Surrogate-model predictions for possibly hypothetical materials (not simulated directly)

[ML-r2SCAN+U] TaVCu3O8 in Cmce, at 300 K: phonon thermal conductivity of the isotopically pure crystal = 3.6 W/m-K
[ML-DFT-r2SCAN] YTa5Ti2Al2O21 in R3c: m_h* = 3.9 m₀
[ML-r2SCAN+rVV10] glassy Si–B–C–H (5 at.% Si, 27 at.% B, 45 at.% C and 23 at.% H, 2.093 g/cc) (remark: a learned potential made the glass): formation energy relative to the pure elements = 0.25 eV per atom
[ML-DFT-r2SCAN] Ba2AgPt2 in Immm: shear modulus G = 22.1 GPa
[ML-r2SCAN+rVV10] amorphous Si32.9Ti5.4O32.1N29.6 (remark: a learned potential made the glass): mass per unit volume = 2.88 g/cc
[ML-DFT-HSE06] Be3ZnO4 in Pm-3m, Li substitutional on Be (remark: further charges may be stable): (0/1-) CTL above the VBM = 0.15 eV
[ML-r2SCAN+rVV10 with HSE06 band edges] Ti3Al(10-10) on SrF2(111) (remark: this method failed a lab check): Schottky barrier height for electrons = 1.85 eV
[ML-DFT-HSE06] Cu3Ga3Te4Se2 in C2, C substitutional on Te (remark: further charges may be stable): (0/1-) CTL above the VBM = 0.11 eV
[ML-DFT-r2SCAN] SnWO4 in I41/a: m_h* = 1.90 m₀
[ML-r2SCAN+rVV10 with HSE06 band edges] Pt(111)–monolayer HfSe2 interface (remark: this method failed a lab check): Schottky barrier height for electrons = 0.49 eV
[ML-DFT-HSE06] amorphous silicon-arsenic-selenium-sulfur (9 at.% Si, 29 at.% As, 11 at.% Se and 51 at.% S) (remark: a learned potential made the glass): predicted gap without tail states = 2.78 eV
[ML-r2SCAN+D3] amorphous germanium-antimony-tellurium-selenium (6 at.% Ge, 45 at.% Sb, 9 at.% Te and 40 at.% Se) (remark: a learned potential made the glass): energy of formation (E_form) = -0.09 eV per atom